Surrogate-model predictions

* Fd-3m C(111) on P41212 SiO2(101): surrogate r2SCAN+rVV10 W_sep 2.39 J/m^2
* NiSi(001) (Pnma)/SiTe2(0001) (P-3m1) interface: surrogate r2SCAN+rVV10 W_sep 1.21 J/m^2
* Pm-3m PdCu3(110) on Cmcm HfSi2(021): surrogate r2SCAN+rVV10 W_sep 3.3 J/m^2
* IrGe(001) (Pnma)/Ni3S2(10-11) (R32) interface: surrogate r2SCAN+rVV10 W_sep 1.64 J/m^2
* NbSb2(20-1) (C2/m)/Mo3Te4(10-11) (R-3) interface: surrogate r2SCAN+rVV10 W_sep 0.69 J/m^2
* PrPt2(100) (Fd-3m)/NbRh3(100) (Pm-3m) interface: surrogate r2SCAN+rVV10 W_sep 4.16 J/m^2
* Gd2BiO2(101) (I4/mmm)/FePt(001) (P4/mmm) interface: surrogate r2SCAN+rVV10 W_sep 2.44 J/m^2
* Fm-3m BaSe(100) on Fm-3m PbS(100): surrogate r2SCAN+rVV10 W_sep 0.45 J/m^2
* CuAl2(101) (I4/mcm)/NbIr(110) (P4/mmm) interface: surrogate r2SCAN+rVV10 W_sep 4.03 J/m^2
* Fm-3m CoSi2(110) on C2/c MgGeO3(110): surrogate r2SCAN+rVV10 (remark: this method failed a lab check: work of separation) W_sep 0.88 J/m^2
* Mo5Ge3(101) (I4/mcm)/Co(100) (Fm-3m) interface: surrogate r2SCAN+rVV10 W_sep 4.11 J/m^2
* K(100) (Im-3m)/TaN(11-20) (P-6m2) interface: surrogate r2SCAN+rVV10 W_sep 1.23 J/m^2
* Pm-3m PrCd(111) on P4/nmm PaAs2(001): surrogate r2SCAN+rVV10 W_sep 1.8 J/m^2
* I4/mmm Gd2BiO2(103) on Fddd SrN6(001): surrogate r2SCAN+rVV10 (remark: this method failed a lab check: work of separation) W_sep 0.75 J/m^2
* Cu3Au(111) on KBr(001) (rock salt structure): surrogate r2SCAN+rVV10 (remark: this method failed a lab check: a work of adhesion's change between two substrates) W_sep 0.45 J/m^2
* Al2O3(0001) (R-3c)/Nb2O5(100) (C2/c) interface: surrogate r2SCAN+rVV10 W_sep 1.14 J/m^2
* MnPt(001) (P4/mmm)/Mo(110) (Im-3m) interface: surrogate r2SCAN+rVV10 W_sep 4.47 J/m^2
* MoP(10-11) (P-6m2)/PdTe(10-10) (P63/mmc) interface: surrogate r2SCAN+rVV10 W_sep 2.02 J/m^2
* AgAlS2(101) (I-42d)/ScF3(100) (Pm-3m) interface: surrogate r2SCAN+rVV10 W_sep 1.06 J/m^2
* P63/mmc MnAs(10-10) on Cmcm TaB(001): surrogate r2SCAN+rVV10 W_sep 2.58 J/m^2
* Pnma CuSbS2(001) on Fddd RuAl2(111): surrogate r2SCAN+rVV10 W_sep 1.96 J/m^2
* Pnnm CaCl2(010) on I4/mmm Ca4Sb2O(001): surrogate r2SCAN+rVV10 W_sep 0.27 J/m^2
* K(110) on YSi(111) (CrB structure): surrogate r2SCAN+rVV10 (remark: this method has passed no lab check, and failed one on pairs that react) W_sep 0.62 J/m^2
* R-3 Mo3Te4(10-11) on P212121 ZnO2H2(001): surrogate r2SCAN+rVV10 (remark: this method failed a lab check: work of separation) W_sep 0.79 J/m^2
* Nb(110) on Y2O3(110) (bixbyite structure): surrogate r2SCAN+rVV10 (remark: this method failed a lab check: a work of adhesion's change between two substrates) W_sep 1.67 J/m^2
* YPt2(100) (Fd-3m)/LaAlO3(01-12) (R-3c) interface: surrogate r2SCAN+rVV10 (remark: this method failed a lab check: work of separation) W_sep 3.27 J/m^2
* RuAl(100) (Pm-3m)/MnO2(110) (P42/mnm) interface: surrogate r2SCAN+rVV10 (remark: this method failed a lab check: work of separation) W_sep 3.35 J/m^2
* Pa-3 MgSe2(100) on I-4 BPO4(100): surrogate r2SCAN+rVV10 W_sep 0.37 J/m^2
* TaNi3(010) (Pmmn)/Ta2C(0001) (P-3m1) interface: surrogate r2SCAN+rVV10 W_sep 5.63 J/m^2
* YGe(010) (Cmcm)/WSe2(0001) (P63/mmc) interface: surrogate r2SCAN+rVV10 (remark: this method failed a lab check: work of separation) W_sep 0.95 J/m^2
* BaO2(110) (I4/mmm)/GeTe(100) (Fm-3m) interface: surrogate r2SCAN+rVV10 W_sep 0.47 J/m^2
* P21/m TaSe3(001) on Fm-3m Co2MnAl(110): surrogate r2SCAN+rVV10 W_sep 1.58 J/m^2